# Machine-learning estimates for known or invented materials (not simulated directly)

Calculations on rhombohedral CaNbSiGe4Rh8 (space group R-3m) with ML-r²SCAN yield an enthalpy of formation of -0.66 eV per atom. Calculations on Au3In20CrPt32 (space group Fmm2) with ML-r2SCAN+rVV10 yield an enthalpy of formation of -0.47 eV per atom.